Estimates, from a fitted model

For each compound: ML-estimated lattice parameter a [Å]; ML-estimated thermal conductivity λ [W/(m K)]; ML-estimated formation enthalpy [eV/atom]; ML-estimated Debye temperature [K]; ML-estimated highest Γ-point phonon frequency [cm-1]
CrSnS3 (space group R-3) 6.69 1.69 -0.70 267 370
CeB0.2P0.8Pt3 (space group P4mm) 4.948 7.3 -1.02 220 430